Estimated by a model fitted to DFT

We ran ML-estimated HSE06 on a fluorine atom occupying an oxygen site beside boron in place of one hafnium atom in monoclinic HfO2 (space group P21/c) and found that its binding energy evaluated at the host's own trapped hole's level is 0.2 eV.

We ran ML-predicted HSE06 on Ga on Zn's site next to P on Zn's site in wurtzite ZnO (space group P63mc) (remark: shallow levels aren't counted) and found that its (+4/+2) level measured from the valence band maximum is 1.33 eV.

When Be at a B site next to a Ni atom at an interstitial site in cubic BN is calculated with ML-HSE06, the pair binding energy at total charge -1 is 0.5 eV.

When vacancy-mediated carbon diffusion in In2O3 (space group Ia-3) (bixbyite, on In's site, paired with a vacancy of In, charge -2) is calculated with ML-HSE06, the migration energy is 2.63 eV.

We ran ML-predicted HSE06 on P on Si's site next to interstitial K in α-quartz SiO2 and found that its energy gain upon P_Si(+1) + K_i(+1) → P_Si–K_i(+2) is -1.16 eV.

We ran ML-predicted HSE06 on a single O interstitial as a nearest neighbour of an extra Cl atom between lattice sites in silicon and found that its pair binding energy (Cl_i(+1) + O_i(0) → Cl_i–O_i(+1)) is 0.72 eV.

When Ge on Al's site next to interstitial Fe in 2H-AlN is calculated with ML-HSE06, the defect-pair binding energy for Ge_Al(-1) + Fe_i(0) → Ge_Al–Fe_i(-1) is 0.85 eV.

We ran surrogate HSE06 on the first-neighbour pair formed by substitutional Se on the N site and Lu on the Si sublattice in β-Si3N4 (remark: shallow levels aren't counted) and found that its +1/0 ionization level above the VBM is 0.61 eV.

We ran ML-estimated r2SCAN on calcium hopping via vacancies in BAs (space group F-43m) (zinc-blende, on B's site, paired with a vacancy of B, charge -2) and found that its activation energy for migration is 3.65 eV.

When a Li atom occupying a Ga site beside a B atom occupying a Ga site in β-Ga2O3 (space group C2/m) is calculated with ML-estimated HSE06, the neutral binding energy is 0.6 eV.

We ran ML-HSE06 on a nearest-neighbor pair of a H interstitial and Zn replacing a La atom in hexagonal La2O3 (space group P-3m1) and found that its binding energy (positive if they attract) (Zn_La(-1) + H_i(-1) → Zn_La–H_i(-2)) is 0.31 eV.

We ran ML-predicted HSE06 on a single B atom replacing Si and an extra Na atom between lattice sites side by side in zinc-blende SiGe (space group F-43m) (an ordered alloy) and found that its pair binding energy for a Fermi level at the conduction band's bottom is 0.34 eV.

When Sb on Si's site next to interstitial Ni in hafnon, HfSiO4 is calculated with ML-HSE06 (remark: shallow levels aren't counted), the E_C − ε(-1/-3) is 0.63 eV.

We ran ML-HSE06 on the Ca_Sn-Sb_Sn pair in rutile SnO2 and found that its binding energy (positive if they attract) (Fermi level at the conduction band's bottom) is 1.01 eV.

We ran ML-estimated HSE06 on Bi_int(+1) in LiTaO3 (rhombohedral) and found that its activation energy for migration is 1.29 eV.

When a complex of an interstitial Al atom and substitutional As on the Al site at nearest-neighbour separation in α-Al2O3 is calculated with estimated HSE06, the binding energy (positive if they attract) (As_Al(-2) + Al_i(+2) → As_Al–Al_i(0)) is 4.37 eV.

We ran estimated HSE06 on a vacancy on the Hf sublattice in the first coordination shell of Y at a site normally held by Hf in Hf0.5Zr0.5O2 in hafnia's polar orthorhombic form, with Hf and Zr in alternate (001) planes (remark: shallow levels aren't counted) and found that its transition level above valence band (-3/-5) is 2.16 eV.

When the Al_Zr-S_O pair in monoclinic ZrO2 is calculated with ML-predicted HSE06, the binding energy (positive if they attract) (Al_Zr(-1) + S_O(+6) → Al_Zr–S_O(+5)) is 3.43 eV.

We ran ML-r2SCAN on B migration by the interstitial mechanism in Sc2O3 (space group Ia-3) (bixbyite, charge +1) and found that its migration barrier is 1.63 eV.

When tellurium at an oxygen site next to a vacant oxygen site in wurtzite BeO is calculated with surrogate HSE06 (remark: shallow levels aren't counted), the energy of the +2/+1 transition above the valence band top is 4.3 eV.

When scandium replacing a copper atom next to silicon in place of one copper atom in cuprite Cu2O is calculated with ML-HSE06, the binding energy (positive if they attract) (Sc_Cu(+1) + Si_Cu(0) → Sc_Cu–Si_Cu(+1)) is 0.72 eV.

We ran ML-r2SCAN on C in interstitial configuration in the -2 charge state in zircon, ZrSiO4 and found that its hopping barrier for long-range diffusion is 1.24 eV.

We ran ML-predicted HSE06 on Mg on Ga's site next to Zr on Ga's site in CuAu-I ordered InGaAs2 (space group P-4m2) (an ordered alloy) and found that its binding energy (positive if they attract) (between neutral defects) is 0.9 eV.

When Ag on Si's site next to a vacancy of Si in 4H-SiC (space group P63mc) is calculated with surrogate HSE06, the equilibrium binding energy at mid-gap is 1.2 eV.